a-Si18.2B14.2Bi4O63.6 by ML-r²SCAN+rVV10 (remark: a learned potential made the glass) → ΔE_form -2.65 eV/atom
B2Pd7Sr3 (P-1, #2) by ML-r2SCAN → α_V/3 at 300 K 13.3 ×10⁻⁶ K⁻¹